ML estimates for known or invented materials (not calculations):

ML-r²SCAN+U predicts that GaMnTiO₆ (P-31c, no. 163) has a Debye-averaged speed of sound of 4.6 km s⁻¹.
ML-r²SCAN gives In₂Ag₈Mg (C2/m, no. 12) a Debye-averaged speed of sound of 1.8 km s⁻¹.
ML-r²SCAN predicts that Si4Sn2B6Rh9 (C2/m) has a Debye-averaged speed of sound of 3.4 km s⁻¹.
ML-r²SCAN predicts that Fe₄Zr₇Si₁₃ (P2/c, no. 13) has a Debye-averaged speed of sound of 4.6 km s⁻¹.